Approximate values: calculated results with some random noise added.

For reference, the approximate HSE06 hybrid DFT Em in the (0 0 1) plane for Pd interstitial migration in bulk 2H-tungsten(IV) sulfide (neutral) is about 0.55 eV.
Next is Se in place of Ge or Si at the interface of Ge on Si(001) (1.69×10¹⁴ per cm²), where approximate HSE06 hybrid DFT puts the transfer energy from bulk Si to bulk Ge at about 0.1 eV.
Estimated acceptor ionization energy (-1/0) for La on Hf's site next to a vacancy of O in HfO2 (Pca21) (approximate r2SCAN meta-GGA): about 4.3 eV.
At the approximate HSE06 hybrid DFT level, the charge-state transition level (+1/+3) referenced to the VBM for a Ge–vacancy defect pair (Ge_Ga–V_O) in β-gallia (C2/m) (remark: Ge_Ga–v_O(+3) has rearranged away from the named sites) is about 2.0 eV.
We consider La on Zr's site next to N on O's site in monoclinic ZrO2 (P21/c), for which the approximate HSE06 hybrid DFT binding energy Eb for La_Zr^{-1} + N_O^{-1} ⇌ (La_Zr-N_O)^{-2} (energy released on pairing) is 0.02 eV.
For Be on B's site next to Mg on B's site in h-BN (P63/mmc) (remark: Be_B–Mg_B(0) has rearranged away from the named sites; Be_B–Mg_B(-1) has rearranged away from the named sites), approximate HSE06 hybrid DFT gives the charge-state transition level (-1/0) under the CBM as 4.70 eV.
Turning to Ni migration by the vacancy mechanism in Ag (Fm-3m, fcc, on Ag's site, paired with a vacancy of Ag), the approximate r2SCAN meta-GGA diffusion activation energy amounts to 1.24 eV.
In this work, the binding energy Eb for Al_Si^{-1} + C_Si^{0} ⇌ (Al_Si-C_Si)^{-1} (energy released on pairing) for an Al–C defect pair (Al_Si–C_Si) in β-trisilicon tetranitride (P6_3/m) at the approximate r2SCAN meta-GGA level is -0.48 eV.
Applied to a Be–Ga defect pair (Be_Si–Ga_Si) in 4H-carborundum, approximate HSE06 hybrid DFT gives the binding energy Eb for neutral defects (energy released on pairing) as 0.5 eV.
